# ML estimates for materials that may not exist

WC-type ZrTe(11-20) on top of cubic SiGe(110) was studied in ML-r²SCAN+rVV10 with HSE06 band edges (remark: this method failed a lab check), where its electron barrier equals 0.77 eV. Nb2B5 (0001) (P6/mmm, No. 191) was studied in ML-DFT-r2SCAN, where its surface energy equals 1.26 J/m². Sr2Gd16HfZrO29 (P-1, No. 2) was studied in ML-DFT-r2SCAN, where its electronic permittivity equals 5.05. La2Au7Ga (P-4m2, No. 115) was studied in ML-DFT-r2SCAN, where its plasma frequency equals 4.07 eV. the orthorhombic SrHfO3(010)/monoclinic Ga2O3(100) heterojunction was studied in ML-r²SCAN+rVV10 with HSE06 band edges, where its valence offset (film less substrate) equals 0.21 eV. Within ML-r²SCAN with HSE06 band edges, a Fe antisite on the Ge site in Fe4GeO8 (C2/m, No. 12) (remark: further charges may be stable) is found to have a transition level above valence band (0/-1) of 1.55 eV. RbLi3As4W2Se18 (P-1, No. 2) was studied in ML-DFT-r2SCAN, where its shear modulus equals 6.3 GPa. Within an ML model of a learned potential, a-Ga8Ge7Sb28Se57 is found to have a density of 4.97 g/cm³. La2In4PdPtRh2 (Cmcm, No. 63) was studied in ML-DFT-r2SCAN, where its shear modulus equals 27.9 GPa. Within ML-r²SCAN+rVV10, BeGeP2 (011) (Pmma, No. 51) is found to have a work function of 5.08 eV. Gd2W3O12 (Ia-3d) was studied in ML-r²SCAN+U (remark: without LO-TO splitting), where its top optical phonon equals 1020 cm⁻¹. Tl3PbI5 (P41, No. 76) was studied in ML-r²SCAN+rVV10, where its mean electron mass equals 0.57 electron masses. Within ML-DFT-r2SCAN, CrZrO3 (R-3, No. 148) is found to have a shear modulus of 78 GPa. TlAg47S24 (Amm2) was studied in ML-DFT-r2SCAN, where its electronic permittivity by r2SCAN equals 8.3. Within an ML model of a learned potential, a-Ga0.86La0.12Ta0.02O1.52 is found to have a density of 4.68 g/cm³. amorphous Al56B23Na15Sb6 oxide was studied in ML-DFT-r2SCAN (remark: a learned potential made the glass), where its static dielectric constant equals 7.20. Within ML-r²SCAN+rVV10, amorphous Si58Nb42 oxynitride with 36% N (remark: a learned potential made the glass) is found to have a density of 3.72 g/cm³. Within ML-r²SCAN+rVV10, the Zr(0001)/AlF3(01−12) interface (remark: this method failed a lab check) is found to have a work of separation of 1.28 J/m². Within ML-r²SCAN+rVV10 with HSE06 band edges, I4/mmm In(101) on F-43m AlAs(110) (remark: this method failed a lab check) is found to have an electron barrier of 1.00 eV. I4/mmm OsAl2(101) on Fm-3m Na2Te(111) was studied in ML-r²SCAN+rVV10 with HSE06 band edges, where its valence offset (film less substrate) equals 1.99 eV. In5Ga7N12 (P-3m1) was studied in ML-r²SCANh, where its electronic permittivity equals 6.24. Heusler Co2FeSi(111) grown on β-ZrMo2O8(20-1) was studied in ML-r²SCAN+rVV10 (remark: this method failed a lab check), where its work of separation equals 1.97 J/m². Within ML-DFT-PBEsol, GeWSr (101) (Pnma, No. 62) is found to have a surface energy of 0.68 J/m². Within ML-DFT-r2SCAN, Na2RbGaSn4 (Cc) (temperature: 300) is found to have a mean lattice thermal conductivity with one isotope of each element at 300 K by the Boltzmann equation in r2SCAN of 0.51 W/(m K).